Q: What does ML-r²SCAN with HSE06 band edges give for a Ti$_2$Cu$_3$/Ge (111) stack (remark: this method failed a lab check)?
A: The n-type Schottky barrier is 0.5 eV.

Task: estimate the ML-r²SCAN+rVV10 result for La$_{0.75}$Na$_{0.25}$O$_{1.25}$ glass (remark: a learned potential made the glass).
Answer: modulus of elasticity 65 GPa

Task: estimate the ML-r²SCAN+rVV10 result for face-centered cubic Pt (111) on an orthorhombic Si$_2$N$_2$O (100) substrate, lattice match 3 (remark: this method failed a lab check).
Answer: ideal work of separation 2.7 J/m^2

Task: estimate the ML-HSE06 result for Rb2K3AtC6 (C2/m).
Answer: predicted E$_g$ 3.7 eV

Q: What does ML-r²SCAN+rVV10 give for the ML antimonene/HfN (100) interface?
A: The ideal work of separation (unrelaxed) is 1.8 J/m^2.

Task: estimate the ML-r²SCAN+rVV10 result for a neutral Se vacancy in TaSe2 (R3m) (Se-rich).
Answer: formation energy E$_f$ 2.9 eV

Q: What does ML-r²SCAN+rVV10 give for double-layer ZnSe (remark: this method failed a lab check)?
A: The W$_{sep}$ is 0.32 J/m^2.

Task: estimate the ML model of a dielectric-dependent hybrid + spin-orbit coupling result for β-Al0.5In0.25Ga1.25O3/β-Al0.5Ga1.5O3 on β-Al1.5In0.25Ga0.25O3(010) (remark: this method failed a lab check).
Answer: E$_c$(second layer) - E$_c$(first layer) 0.3 eV

Task: estimate the ML-r²SCAN result for Al$_7$Rh$_2$S$_2$ (Imm2).
Answer: modulus of rigidity 44 GPa

Task: estimate the ML-r²SCAN result for the interface between BeHf and ZrO$_2$, with 4.5 O/nm² at the interface (remark: a learned potential made the glass; this method failed a lab check).
Answer: EWF 3.6 eV

Task: estimate the ML-r²SCAN+rVV10 result for the (1 0 $\bar{1}$) surface of Ba$_2$YAlO$_5$ (P2$_1$).
Answer: IP 4.7 eV

Q: What does ML-r²SCAN give for the (001) surface of Sr4GaSbO8 (P21/c) (from the bulk band edges)?
A: The IP is 4.6 eV.

Q: What does ML-r²SCAN give for potassium neodymium tetraphosphate (C2/c) (remark: 4f levels left out)?
A: The predicted E$_g$ is 6.4 eV.

Task: estimate the ML-r²SCAN result for the (0 0 1) surface of VW$_5$Mo$_4$ (P4/mmm).
Answer: electron work function 3.8 eV

Q: What does ML-HSE06 give for a $\mathrm{Mo_{Ta}}$ center in tantalum pentoxide (C2/c) (remark: further charges may be stable)?
A: The acceptor ionization energy (0/-1) is 3.4 eV.

Task: estimate the ML-r²SCAN result for Si$_{0.84}$Al$_{0.16}$O$_{1.92}$ glass (remark: a learned potential made the glass).
Answer: form. energy -2.9 eV per atom

Q: What does ML-r²SCAN with HSE06 band edges give for Ca on c-BN(110) (remark: this method failed a lab check)?
A: The n-type Schottky barrier is 2.2 eV.

Task: estimate the ML-r²SCAN+rVV10 with HSE06 band edges result for a tetragonal Ta$_2$B (001)/tetragonal SnO$_2$ (101) Schottky contact, lattice match 3 (remark: this method failed a lab check).
Answer: n-type Schottky barrier -0.3 eV

Task: estimate the ML-r²SCAN+rVV10 with HSE06 band edges result for Pm-3m MgAg(100) on Ibam Ba2ZnAs2(110), fit 2 (remark: this method failed a lab check).
Answer: n-type Schottky barrier 0.5 eV

Task: estimate the ML-r²SCAN result for SrLa2TeO6 (R-3).
Answer: effective mass of electrons 1.6 m₀

Task: estimate the ML-r²SCAN on a learned potential's paths result for Te vacancy migration in Ni$_3$Ca$_2$Te$_2$ (R$\bar{3}$m) (path: the easiest).
Answer: E$_m$ 1.3 eV

Task: estimate the ML-r²SCAN+rVV10 result for silicon boron oxynitride glass (B/(Si+B) = 0.12, N/(N+O) = 0.43) (remark: a learned potential made the glass).
Answer: modulus of elasticity 132 GPa

Q: What does ML-HSE06 give for Tl2Mo2TeS9 (P-3m1)?
A: The predicted E$_g$ is 1.5 eV.

Q: What does ML-r²SCAN give for La$_3$Mg$_6$Ta$_{22}$Al$_{11}$ (P$\bar{3}$m1)?
A: The intraband plasma frequency is 2.2 eV.